Estimated by a model fitted to DFT

## α-CaF$_2$, Al$_{\mathrm{Ca}}$-Ni$_{\mathrm{i}}$
ML-estimated HSE06 results
pairing energy ((Al$_{\mathrm{Ca}}$-Ni$_{\mathrm{i}}$)$^{••}$ from Al$_{\mathrm{Ca}}^{•}$ + Ni$_{\mathrm{i}}^{•}$, energy released on pairing): 0.18 eV

## monoclinic ZrO$_2$ (space group P2$_1$/c, #14), Ti$_{\mathrm{Zr}}$-Fe$_{\mathrm{i}}$
surrogate HSE06 results
pairing energy (neutral defects, energy released on pairing): 0.73 eV

## sinoite (Si$_2$N$_2$O), Zn$_{\mathrm{Si}}$-Vac$_{\mathrm{O}}$
surrogate HSE06 results
pairing energy ((Zn$_{\mathrm{Si}}$-Vac$_{\mathrm{O}}$)$^{×}$ from Zn$_{\mathrm{Si}}^{×}$ + Vac$_{\mathrm{O}}^{×}$, energy released on pairing): 4.02 eV

## ceria (CeO$_2$), B$_{\mathrm{Ce}}$-Sc$_{\mathrm{Ce}}$
estimated HSE06 results
pairing energy ((B$_{\mathrm{Ce}}$-Sc$_{\mathrm{Ce}}$)$^{×}$ from B$_{\mathrm{Ce}}^{•}$ + Sc$_{\mathrm{Ce}}$′, energy released on pairing): 0.88 eV

## 4H-SiC, Mg$_{\mathrm{Si}}$-Si$_{\mathrm{C}}$
ML-estimated HSE06 results
pairing energy ((Mg$_{\mathrm{Si}}$-Si$_{\mathrm{C}}$)$^{••}$ from Mg$_{\mathrm{Si}}^{•}$ + Si$_{\mathrm{C}}^{•}$, energy released on pairing): 2.65 eV

## m-HfO$_2$, Mn$_{\mathrm{Hf}}$-Cr$_{\mathrm{i}}$
ML-HSE06 results
pairing energy (neutral defects, energy released on pairing): 3.8 eV

## GaAs, Be$_{\mathrm{Ga}}$-Lu$_{\mathrm{Ga}}$
ML-estimated HSE06 results
pairing energy (neutral defects, energy released on pairing): 0.1 eV

## InP, Ge$_{\mathrm{In}}$-Fe$_{\mathrm{i}}$
ML-estimated HSE06 results
pairing energy (Fermi energy at the valence band edge, energy released on pairing): -0.49 eV

## diamond cubic Si (space group Fd-3m), Ag on Si's site next to Al on Si's site
surrogate HSE06 results
pairing energy (neutral defects, energy released on pairing): 1.37 eV

## AlN, In$_{\mathrm{Al}}$-H$_{\mathrm{i}}$
ML-estimated HSE06 results
pairing energy ((In$_{\mathrm{Al}}$-H$_{\mathrm{i}}$)$^{•}$ from In$_{\mathrm{Al}}^{×}$ + H$_{\mathrm{i}}^{•}$, energy released on pairing): 0.16 eV

## C (space group Fd-3m, #227), B$_{\mathrm{C}}$-Pd$_{\mathrm{C}}$
surrogate HSE06 results
pairing energy (neutral defects, energy released on pairing): 3.01 eV

## hexagonal La$_2$O$_3$ (space group P-3m1, #164), Ca$_{\mathrm{La}}$-Sr$_{\mathrm{La}}$
estimated HSE06 results
pairing energy (Fermi energy at mid-gap, energy released on pairing): -0.05 eV